1. 1L-MoSi₂N₄ in contact with Sb(01-12): ML-r2SCAN+rVV10 with HSE06 band edges (remark: this method failed a lab check) electron injection barrier 0.47 eV
2. amorphous SiAlScON (18.6 at.% Si, 16.4 at.% Al, 2.2 at.% Sc, 57.7 at.% O and 5 at.% N): ML-DFT (r2SCAN) (remark: a learned potential made the glass) formation energy -2.86 eV/atom